Rough figures, taken from calculations and perturbed at random

| Compound | Symmetry | Case | Method | Remark | Result |
|---|---|---|---|---|---|
| wurtzite GaN | - | As_N-V_Ga complex | approximate HSE06 | As_N–v_Ga can rearrange into a lower defect | -1/-2 ionization level above the VBM 2.61 eV |
| diamond-cubic Ge | Fd-3m | one In atom in place of a host Ge atom directly beside N occupying one Ge site | approximate HSE06 | - | 0/-1 charge-state transition energy above the VBM 0.66 eV |